RbDyTe2 (R-3m), Sn on Te's site by ML-r2SCAN with HSE06 band edges (remark: further charges may be stable; 4f levels left out) -> (0/−) charge transition level above the VBM 1.07 eV
Re (P63/mmc), dilute V solute by ML-r2SCAN meta-GGA -> heat of solution ΔH_sol from the pure element -0.44 eV
ordered Sr1.5Ca1.5Sb2 (No. 220) by ML-r2SCAN+rVV10 -> K0 35.6 GPa
film of ScSb(100) on MgAs4(101) by ML-r2SCAN+rVV10 with HSE06 band edges (remark: this method failed a lab check) -> barrier height ΦBn 0.69 eV
ordered GaSb0.125As0.875 (No. 25) by ML-r2SCAN meta-GGA -> hole effective mass mh* 0.33 m0
amorphous Al0.7P0.3O1.31N0.33 on a GaN substrate by ML-r2SCAN with hybrid band edges (remark: a learned potential made the glass; this method failed a lab check) -> electron tunneling barrier 3.13 eV
interface of In0.125Ga0.875Sb with InAs0.5625P0.4375, strained to GaSb (001) by ML-HSE06 with spin–orbit coupling (remark: this method failed a lab check) -> barrier height for holes going from the first layer to the second layer 0.71 eV
CuSiRu (C2/m) by ML-r2SCAN meta-GGA -> rigidity modulus 85 GPa